Machine-learning estimates, not calculations

## Cmcm ScGe(111)/Fm-3m Pb(110) interface
ML-predicted r2SCAN+rVV10 results
work of separation: 1.12 J/m²

## Pnma ZrPtGe(100)/Fd-3m ZrW₂(100) interface
ML-predicted r2SCAN+rVV10 results
work of separation: 4.2 J/m²

## tetragonal zirconia-type ZrO₂(001)–Bi(0001) interface
ML-predicted r2SCAN+rVV10 results
remark: this method failed a lab check: a work of adhesion's change between two substrates
work of separation: 0.34 J/m²

## Pm-3m TbHg(110)/P4/nmm NdSF(001) interface
ML-predicted r2SCAN+rVV10 results
remark: this method failed a lab check: work of separation
work of separation: 1.66 J/m²